Estimates from a network trained on simulations

| crystal | space group | theory | result |
|---|---|---|---|
| Ba3ZnZrWO9 | P6_3mc, #186 | ML-r²SCANh | ε_inf 4.15 |
| Pd solute in Rh at 600 K | - | ML-r²SCAN | Gibbs energy of GB segregation -0.24 eV |